Estimates, from a fitted model

ML-estimated indentation hardness [GPa]
Fe4GeC4: 12
SiNbMoW: 13
CoV: 5.1
NbDy2LaO7: 8.0
Sr3Ge5: 3.4
Er6Ge7Mg4Sr: 5.0
Sc5SiIr2Pd4Rh9: 5.3
GaP0.85Bi0.15: 6.4
CuCdPrS3: 2.5
BiZrS: 2.7
BRh3: 7.6
BPd: 10
orthorhombic Yb3Se (Pmmn, orthorhombic): 1.2
Nd2S0.85Se0.15O2: 5.5
Co12Hf: 3.9
Si5Ag6: 3.5
PtAs: 4.4
Cd2Si: 3.1
Ni4NbC5: 13
NiCoFeAl: 3.5
Rb2Hf(PSe3)2: 1.3
PtCoCr: 3.0
Y2GeO: 6.4
TaVCe: 2.8
FeNbMn: 12
Sr8Ga25.9Si20.1: 5.2
Fe2MoSi4: 11
MoLiTaNbHfC5: 21
Sn0.9Ti0.1O2: 11
NaSiCO4: 3.4
Co4Fe2Hf2B: 10
Fe5ErTmDyTbGd: 3.5